Estimates for ideal, clean interfaces

- ZrGe(001) (Pnma)/Ti2O(01-11) (P-3m1) junction: estimated r²SCAN+rVV10 work of separation (WoS) 2.62 J/m²
- MgF2(110) (P42/mnm)/InBr(110) (Cmcm) junction: estimated r²SCAN+rVV10 work of separation (WoS) 0.62 J/m²
- RbO(001) (Immm)/InGaAs2(001) (P-4m2) [zincblende (100)] junction: estimated r²SCAN+rVV10 work of separation (WoS) 0.41 J/m²
- P63/m Nb3Se4(10-10) on Fm-3m ThO2(111): estimated r²SCAN+rVV10 (remark: this method failed a lab check: work of separation) work of separation (WoS) 0.99 J/m²
- AcH2(110) (Fm-3m)/MgSiAs2(100) (I-42d) junction: estimated r²SCAN+rVV10 (remark: this method failed a lab check: work of separation) work of separation (WoS) 1.84 J/m²
- Ti2O(0001) (P-3m1)/TiSi2(021) (Cmcm) junction: estimated r²SCAN+rVV10 work of separation (WoS) 4.1 J/m²
- P42/ncm AuI(001) on Fm-3m BaSe(100): estimated r²SCAN+rVV10 work of separation (WoS) 0.28 J/m²
- SrZn2P2(0001) (P-3m1)/KI(100) (Fm-3m) junction: estimated r²SCAN+rVV10 work of separation (WoS) 0.36 J/m²